In place of calculations or measurements, all entries below give a machine-learned model's estimate of what the named method would yield. Some random noise has been added.

According to ML-estimated r2SCAN, the interface segregation energy (referenced to the dopant inside the semiconductor, negative if the best interface site attracts it) for a substitutional P atom at the Si(001) face beneath a layer of PtGe (remark: an idealized interface) equals -0.92 eV.
Checked the ML-estimated r2SCAN segregation energy (negative when the best interface site is more stable than a site inside the semiconductor) for an extra Pd atom between lattice sites at the boundary between Si(110) and a film of Au (remark: an idealized interface) and got -0.8 eV.
Question: For an extra F atom between lattice sites in the interfacial region of Ti3Cu4/Ge(001) (remark: an idealized interface), what is the interfacial segregation energy (energy at the preferred interface site, taking the semiconductor interior as zero) in ML-estimated r2SCAN? Answer: about -1.8 eV.
The segregation energy (minimum dopant energy over interface sites minus its energy within the semiconductor) for an interstitial Cr atom at the plane of contact between NiSi (MnP type) and SiGe(110) (remark: an idealized interface), according to ML-estimated r2SCAN, is -1.9 eV.
[ML-estimated r2SCAN] The dopant segregation energy (best interface site relative to the semiconductor interior, negative if the interface is preferred) for the Ag interstitial at the interface of amorphous SiO2 on Si(001) (remark: an idealized interface; a learned potential made the glass) is -0.55 eV.
Turning to the Nb_i defect at an interface site in the Au (fcc)/Si(111) stack (remark: an idealized interface), the ML-estimated r2SCAN interfacial dopant segregation energy amounts to -1.3 eV.
With ML-estimated r2SCAN, the interfacial segregation energy (energy at the preferred interface site, taking the semiconductor interior as zero) for the Sb_Ge substitutional defect sitting between the Bi film and the Ge(001) surface (remark: an idealized interface) is -0.8 eV.
Checked the ML-estimated r2SCAN interface segregation energy for the RhSi/Ge(110) interface with an interstitial C atom (remark: an idealized interface) and got -2.2 eV.
Method: ML-estimated r2SCAN; property: interface segregation energy (referenced to the dopant inside the semiconductor, negative if the best interface site attracts it); structure: Mg occupying one Si site at the interface of Si(110) with an overlayer of Ag (remark: an idealized interface); value: -3.3 eV.
For an extra Zn atom between lattice sites at the Ti2In5/Si(001) interface (remark: an idealized interface), we find the ML-estimated r2SCAN segregation energy to be about -2.5 eV.
Evaluating the solute segregation energy (energy with the dopant at its preferred interface site less that with it in the semiconductor) for Te on the Si sublattice in the interfacial region of Ta2C/Si(001) (remark: an idealized interface) with ML-estimated r2SCAN gives -1.1 eV.
